Machine-learning estimates, not calculations

| Crystal | Functional | Remark | Ideal work of separation (W$_{sep}$) [J/m2] |
|---|---|---|---|
| Ce(001) in contact with MgSiN$_{2}$(100) (β-NaFeO2 type) | ML-estimated r²SCAN+rVV10 | this method failed its lab check | 2.13 |